Learned estimates of DFT results for possibly hypothetical materials (not first-principles results):

Crystal & Symmetry & Theory & Predicted band gap [eV] \\
\hline
Br3 Ga1 Li1 & P2₁/m & ML-r2SCAN+rVV10 & 3.6 \\
C6H14Cl2N2O2Pd & Pc & ML-r2SCAN+rVV10 & 2.6 \\
Tl2HfCrO6 & C2/m & ML-r²SCAN & 0.1 \\
Ir1 Mn17 N36 Zn18 & P1 & ML-r²SCAN & 0.0 \\
La2 N4 Ti1 V1 & P2/m & ML-r²SCAN & 0.0 \\
Ba2 Mn3 O7 Y1 & Pmmm & ML-r2SCAN+U & 0.0 \\
Hf3CAs & Cmcm & ML-r²SCAN & 0.0 \\
F7 Pt1 Y1 & P2₁/c & ML-r²SCAN & 3.0 \\
F8 In2 Np1 Sr1 & Pmmm & ML-r²SCAN & 0.8 \\
SrPbC & P21/m & ML-r²SCAN & 0.0 \\
Sc1 Se6 Y2 & P-1 & ML-r2SCAN+U & 0.5 \\
Mg2CdS3 & Cc & ML-r2SCAN+rVV10 & 3.1 \\